A fitted model's guesses (not simulated directly):

[ML-r2SCAN with HSE06 band edges] V3B2/β-Ga2O3(001) interface (remark: this method failed a lab check): electron barrier = 0.07 eV
[ML-r2SCAN with HSE06 band edges] erbium/gallium nitride (0001) interface (remark: this method failed a lab check; 4f levels left out): electron barrier = 1.18 eV
[ML-r2SCAN with HSE06 band edges] RuZn3/indium phosphide (110) interface (remark: this method failed a lab check): electron barrier = 0.27 eV
[ML-r2SCAN with HSE06 band edges] Y5Sn3/4H-SiC(0001) interface (remark: this method failed a lab check): electron barrier = 1.10 eV
[ML-r2SCAN with HSE06 band edges] LaPd3/AlGaAs2(001) interface (remark: this method failed a lab check): electron barrier = 0.88 eV
[ML-r2SCAN with HSE06 band edges] ZrRh3 on α-Ga2O3(0001) (remark: this method failed a lab check): electron barrier = 0.53 eV
[ML-r2SCAN with HSE06 band edges] ZrOs2/AlGaN2(10-10) interface (remark: this method failed a lab check): electron barrier = 1.85 eV
[ML-r2SCAN with HSE06 band edges] Nb4N5 on β-Ga2O3(001) (remark: this method failed a lab check): electron barrier = 0.24 eV
[ML-r2SCAN with HSE06 band edges] hafnium trialuminide/Cd2SeTe(001) interface (remark: this method failed a lab check): electron barrier = -0.12 eV
[ML-r2SCAN with HSE06 band edges] VN on Ge(001) (remark: this method failed a lab check): electron barrier = 0.74 eV
[ML-r2SCAN with HSE06 band edges] Er2Pt/silicon(110) interface, with interfacial Pd (remark: this method failed a lab check; 4f levels left out): electron barrier = 0.49 eV
[ML-r2SCAN with HSE06 band edges] Pt7Cu on Si(110), with segregated Pd (remark: this method failed a lab check): electron barrier = 0.69 eV
[ML-r2SCAN with HSE06 band edges] LaOs2/AlGaSb2(001) interface (remark: this method failed a lab check): electron barrier = 0.18 eV
[ML-r2SCAN with HSE06 band edges] VCo2Ga on SiGe(001) (remark: this method failed a lab check): electron barrier = 0.64 eV
[ML-r2SCAN with HSE06 band edges] Cu2As/In2AsP(110) interface (remark: this method failed a lab check): electron barrier = -0.03 eV
[ML-r2SCAN with HSE06 band edges] HfRu/silicon(111) interface (remark: this method failed a lab check): electron barrier = 0.41 eV
[ML-r2SCAN with HSE06 band edges] V3Pt/diamond(111) interface (remark: this method failed a lab check): electron barrier = 3.82 eV
[ML-r2SCAN with HSE06 band edges] zirconium dodecaboride/gallium arsenide (001) interface (remark: this method failed a lab check): electron barrier = 0.45 eV
[ML-r2SCAN with HSE06 band edges] NbIr3/c-BN(001) interface (remark: this method failed a lab check): electron barrier = 3.60 eV
[ML-r2SCAN with HSE06 band edges] AuSn/silicon(111) interface, with interfacial Zr (remark: this method failed a lab check): electron barrier = 0.47 eV
[ML-r2SCAN with HSE06 band edges] potassium/O-terminated diamond(001) interface (remark: this method failed a lab check): electron barrier = 3.66 eV
[ML-r2SCAN with HSE06 band edges] Ti2Cu3/zinc sulfide (001) interface (remark: this method failed a lab check): electron barrier = 1.07 eV
[ML-r2SCAN with HSE06 band edges] HfW2/CdZnTe2(001) interface (remark: this method failed a lab check): electron barrier = 0.78 eV
[ML-r2SCAN with HSE06 band edges] ScNiGa2/gallium nitride (000-1) interface (remark: this method failed a lab check): electron barrier = 0.74 eV
[ML-r2SCAN with HSE06 band edges] YIr/InAlP2(001) interface (remark: this method failed a lab check): electron barrier = 0.83 eV
[ML-r2SCAN with HSE06 band edges] Nb5Te4/silicon(110) interface, with interfacial Be (remark: this method failed a lab check): electron barrier = 0.48 eV
[ML-r2SCAN with HSE06 band edges] Zr3Au/3C-SiC(001) interface (remark: this method failed a lab check): electron barrier = 0.30 eV
[ML-r2SCAN with HSE06 band edges] yttrium arsenide/4H-SiC(000-1) interface (remark: this method failed a lab check): electron barrier = 2.73 eV
[ML-r2SCAN with HSE06 band edges] copper monotelluride/germanium(110) interface (remark: this method failed a lab check): electron barrier = 0.54 eV
[ML-r2SCAN with HSE06 band edges] sodium/zinc oxide (000-1) interface (remark: this method failed a lab check): electron barrier = 0.31 eV
[ML-r2SCAN with HSE06 band edges] ZrNi/Cd2SeTe(001) interface (remark: this method failed a lab check): electron barrier = -0.04 eV
[ML-r2SCAN with HSE06 band edges] yttrium dihydride/diamond(110) interface (remark: this method failed a lab check): electron barrier = 4.20 eV